# Output of a DFT surrogate for materials that may not exist (not first-principles results)

an ML model of a dielectric-dependent hybrid + SOC run on PbTi0.25Ge0.75O3/NaNbO3 heterostructure on a (001) KTaO3 substrate (remark: this method failed a lab check) finished: hole barrier from PbTi0.25Ge0.75O3 into NaNbO3 = 0.8 eV
ML-r2SCAN+rVV10 run on LiYF4(112) (scheelite type) with a CuPd(110) overlayer (remark: this method failed a lab check) finished: reversible work per unit area to separate the interface into two free surfaces = 0.5 J/m^2
ML-r2SCANh run on TiInTe2 (P21/m) (remark: without LO-TO splitting) finished: highest optical phonon frequency at Γ = 244 cm-1
ML-r2SCAN+rVV10 run on RhTe2/1L-α-In2Se3 (octahedral In down) junction finished: unrelaxed work of adhesion = 0.3 J/m^2
ML-r2SCAN+rVV10 run on KYb(C2O4)2·4H2O (C2/c, monoclinic) finished: electron band mass = 43 m0
ML-r2SCAN+rVV10 with HSE06 band edges run on CaF2(111) (Fm-3m) deposited on Sm2O2Te(101) (I4/mmm) (remark: 4f levels left out) finished: hole barrier from CaF2 into Sm2O2Te = -6.3 eV
ML-r2SCAN+rVV10 run on Co(10-10)/1L-GaSe junction finished: unrelaxed work of adhesion = 0.8 J/m^2
ML-r2SCAN meta-GGA run on F3NaPd (P21/m, monoclinic) finished: hole effective mass m_h* = 2.7 m0